# Learned estimates of DFT results

## Pt$_2$ScSiB (I4mm)
ML-DFT-r2SCAN results
Poisson's ratio ν: 0.34

## Ag$_6$NpY$_3$Cl$_{15}$F$_3$ (Pnma)
ML-r2SCAN+SOC results
valence-band spin splitting Δ$_v$: 0.0 meV

## AuCu$_4$Mg (C2/m)
ML-DFT-r2SCAN results
interband part of Im ε(ω) at a photon energy of 2 eV: 5.3

## Y3Bi3Zn2Ga (P-62m)
ML-DFT-r2SCAN results
average imaginary part of the interband relative permittivity (800–2500 nm): 26

## Al$_4$Cu$_2$Co$_2$Sr$_3$ (P$\bar{3}$m1)
ML-DFT-r2SCAN results
cohesive energy: 3.5 eV atom⁻¹

## Sn$_2$NbAg$_3$ (P$\bar{3}$m1)
ML-DFT-r2SCAN results
elastic modulus c$_{12}$: 84 GPa

## ZnAg$_2$I$_4$ (Fd$\bar{3}$m)
ML-r2SCAN+rVV10 results
Young's modulus (Y): 23 GPa

## Sr$_2$SiO$_4$ (Pnma)
ML-DFT-HSE06 results
refractive index anisotropy (Δn): 0.03

## Zn$_2$LiBO$_4$ (I$\bar{4}$2m)
ML-DFT-r2SCAN results
h⁺ polaron eff. mass: 3.2 m_e

## C2/c Li3TaO4(001) on Fd-3m ZnAl2S4(100)
ML-r2SCAN+rVV10 results
shortest nearest-neighbor distance across the interface: 1.8 Å

## CrNa$_2$N$_3$ (P$\bar{1}$)
ML-DFT-r2SCAN results
Fröhlich polaron coupling constant for holes: 2.8

## LaNiIr2Ti4 (P3221)
ML-DFT-r2SCAN results
interband part of Im ε(ω) at a photon energy of 1.25 eV: 34

## BaZn$_2$F$_6$ (Cmce)
ML-DFT-r2SCAN results
vibrational Helmholtz energy A$_{vib}$ at 298 K: 1 meV per atom

## Sn$_3$Ti$_6$Y$_4$La$_8$O$_{36}$ (Pmn2$_1$)
ML-r2SCAN+rVV10 results
magnetization M: 0.00 μB/atom

## Cu$_2$Ba$_2$GeP (Cmc2$_1$)
ML-DFT-r2SCAN results
Fermi-level spin polarization magnitude: 6 %

## Ca2NiRuTe6 (P2)
ML-DFT-r2SCAN results
magnetization: 0.01 T

## Mn3Fe3Sc4Cr2O18 (P31m)
ML-r2SCAN+U results
volume: 11 Å³ per atom

## C$_{28}$H$_{22}$Br$_4$O$_4$ (P$\bar{1}$)
ML-r2SCAN+SOC results
r2SCAN band gap with spin-orbit coupling: 1.3 eV

## TaMnNiPt (Pmmm)
ML-DFT-r2SCAN results
elastic modulus c$_{13}$: 154 GPa

## Ni$_2$Nb$_3$Y$_2$Ge$_5$ (I4)
ML-DFT-r2SCAN results
elastic modulus c$_{44}$: 70 GPa

## Co$_3$Fe$_4$As$_6$O$_{24}$ (P$\bar{1}$), neutral vacant O site (VO)
ML-r2SCAN+U results
M$_{tot}$(with vacancy) − M$_{tot}$(pristine): 0.00 μB

## Ti$_3$Lu$_4$O$_{12}$ (P1)
ML-DFT-r2SCAN results
Debye temperature θ$_D$ from the average phonon frequency: 684 K

## C$_{14}$H$_{12}$Cl$_2$S$_2$ (P4mm)
ML-r2SCAN+SOC results
linear spin-splitting coefficient for holes: 0.035 eV Å

## Y$_3$N$_2$S (P6$_3$/mmc)
ML-DFT-r2SCAN results
interband part of Im ε(ω) at a photon energy of 2 eV: 3.1